Predictions of a model fitted to DFT (not calculations)

[ML-r²SCAN+rVV10] amorphous Si96Al4 oxynitride with 7% N (remark: a learned potential made the glass): formation energy E_f = -2.8 eV per atom